# A fitted model's guesses (not calculations)

formula & space group & functional & Δn at 589 nm \\
\hline
La5ZnBiO9 & Pm & ML-r2SCAN+rVV10 shifted to the HSE06 gap & 0.36 \\
Ba6Gd2Al4O15 & P2/c & ML-r2SCAN shifted to the HSE06 gap & 0.0195 \\